Estimated by a model fitted to DFT

N on O's site next to Sc on Hf's site in polar orthorhombic HfO2 was studied in estimated HSE06, where its binding energy (Fermi level at the host's own trapped hole's level) equals 0.59 eV.
Si at an Al site beside a Li atom occupying an Al site in zinc-blende AlAs was studied in surrogate HSE06, where its stabilization energy of the pair in Li_Al(0) + Si_Al(+1) → Li_Al–Si_Al(+1) equals 0.21 eV.
The Lu_Zr–V_Zr complex in ZrN in Fm-3m (rock-salt) was studied in ML-r2SCAN, where its hopping barrier for long-range diffusion equals 4.07 eV.
Within ML-estimated HSE06, the first-neighbour pair formed by a single N interstitial and a single S atom replacing O in β-Ga2O3 (remark: shallow levels aren't counted) is found to have a (+1/0) level measured from the valence band maximum of 2.69 eV.
Within ML-predicted HSE06, the P_N-Y_Al complex in wurtzite AlN (remark: shallow levels aren't counted) is found to have a charge transition level (+1/0) below the conduction band minimum of 4.27 eV.
Within ML-HSE06, Te on N's site next to a vacancy of Ga in wurtzite GaN in P63mc (remark: shallow levels aren't counted) is found to have a -1/-2 ionization level above the VBM of 2.32 eV.
Within ML-HSE06, N on O's site next to interstitial Be in cubic Sc2O3 in Ia-3 is found to have a binding energy in the neutral charge state of 3.09 eV.
Within ML-predicted HSE06, P on Hf's site next to Te on O's site in HfZrO4 in Pc (an ordered alloy) (remark: shallow levels aren't counted) is found to have a distance of the +5/+3 level below the conduction band of 4.28 eV.
Within ML-estimated HSE06, one Br atom in place of a host As atom immediately neighbouring the V_As defect in CuAu-I ordered InGaAs2 (an ordered alloy) is found to have a binding energy (positive if they attract) (Fermi level at the conduction band's bottom) of 0.05 eV.
Within ML-HSE06, the Ba_Si-P_Ge pair in SiGe, ordered as zinc blende (the real alloy is random) (remark: shallow levels aren't counted) is found to have a ε(+1/0) above the valence band maximum of 0.38 eV.
Within surrogate HSE06, the Be_La-Ta_Al complex in rhombohedral LaAlO3 in R-3c is found to have a defect-pair binding energy for Be_La(-1) + Ta_Al(+2) → Be_La–Ta_Al(+1) of 0.89 eV.
Within ML-estimated HSE06, C substituting for As as a nearest neighbour of the H interstitial in zinc-blende GaAs in F-43m is found to have a fixed-charge binding energy (q = 0) of 1.36 eV.